Machine-learning estimates, not calculations

We ran ML-predicted r2SCAN+rVV10 on rhombohedral CuGaO2 (01-12) with a tetragonal Ti5Si4 (001) overlayer (remark: this method failed a lab check: work of separation) and found that its W_sep is 1.68 J m-2.
When cubic Ni3Ge (111) with a cubic YbHg (100) overlayer is calculated with ML-predicted r2SCAN+rVV10, the W_sep is 2.97 J m-2.
We ran ML-predicted r2SCAN+rVV10 on cubic LaZn (100) with an orthorhombic TiSi (110) overlayer and found that its W_sep is 2.5 J m-2.
When Ni(001) on NaF(110) (rock salt structure) is calculated with ML-predicted r2SCAN+rVV10 (remark: this method failed a lab check: a work of adhesion's change between two substrates), the W_sep is 0.68 J m-2.
When Co (0001) on top of Ni2Si (100) (Co2Si structure) is calculated with ML-predicted r2SCAN+rVV10 (remark: this method has passed no lab check, and failed one on pairs that react), the W_sep is 3.65 J m-2.
We ran ML-predicted r2SCAN+rVV10 on hexagonal TiB2 (10-11) with a L10 NbIr (110) overlayer and found that its W_sep is 5.03 J m-2.
We ran ML-predicted r2SCAN+rVV10 on R-3c TeO3(11-20) on I41/amd TaBO4(110) and found that its W_sep is 1.6 J m-2.
We ran ML-predicted r2SCAN+rVV10 on orthorhombic Ti6Ge5 (011) with a tetragonal NbPd3 (101) overlayer and found that its W_sep is 4.14 J m-2.
When R-3m HgIn(10-14) on Fm-3m PaN(100) is calculated with ML-predicted r2SCAN+rVV10, the W_sep is 1.65 J m-2.
When fcc Ni (100) with a cubic TaIr3 (100) overlayer is calculated with ML-predicted r2SCAN+rVV10, the W_sep is 5.49 J m-2.
We ran ML-predicted r2SCAN+rVV10 on P4/mmm NbIr(101) on Fm-3m LiF(100) (remark: this method failed a lab check: work of separation) and found that its W_sep is 0.84 J m-2.
We ran ML-predicted r2SCAN+rVV10 on zircon-type CaCrO4 (110) with an orthorhombic W2C (010) overlayer (remark: this method failed a lab check: work of separation) and found that its W_sep is 2.43 J m-2.
We ran ML-predicted r2SCAN+rVV10 on hexagonal MgTe (10-10) with an orthorhombic K2PtS2 (001) overlayer and found that its W_sep is 0.26 J m-2.
We ran ML-predicted r2SCAN+rVV10 on cubic Mo3Si (111) with a tetragonal TaAs (101) overlayer and found that its W_sep is 3.86 J m-2.
We ran ML-predicted r2SCAN+rVV10 on tetragonal Pb2ZrTiO6 (110) [perovskite (100)] with a tetragonal Ba2ZrO4 (001) overlayer and found that its W_sep is 2.69 J m-2.
When mullite-type Bi2Al4O9 (100) with a cubic CoGa (110) overlayer is calculated with ML-predicted r2SCAN+rVV10 (remark: this method failed a lab check: work of separation), the W_sep is 0.45 J m-2.
We ran ML-predicted r2SCAN+rVV10 on cubic ZrIr3 (100) with a cubic Ir (111) overlayer and found that its W_sep is 5.41 J m-2.
When hexagonal LaBr3 (11-20) with a tetragonal Ca4Sb2O (001) overlayer is calculated with ML-predicted r2SCAN+rVV10, the W_sep is 0.33 J m-2.
When tetragonal PdHg (110) with a cubic Pd13Te3 (111) overlayer is calculated with ML-predicted r2SCAN+rVV10, the W_sep is 2.5 J m-2.
When Pnma Ru2Si(100) on Fm-3m MgSe(100) is calculated with ML-predicted r2SCAN+rVV10 (remark: this method failed a lab check: work of separation), the W_sep is 1.98 J m-2.
We ran ML-predicted r2SCAN+rVV10 on tetragonal InGaSb2 (100) [zincblende (110)] with a cubic GaP (110) overlayer and found that its W_sep is 0.72 J m-2.
When Pmmn Cu3Ge(100) on Fm-3m Al(111) is calculated with ML-predicted r2SCAN+rVV10, the W_sep is 2.16 J m-2.
When fcc Pt (100) with a tetragonal CrO2 (101) overlayer is calculated with ML-predicted r2SCAN+rVV10, the W_sep is 2.02 J m-2.
We ran ML-predicted r2SCAN+rVV10 on I4mm Pb2ZrTiO6(110) [perovskite (100)] on Fm-3m LiCl(100) and found that its W_sep is 0.64 J m-2.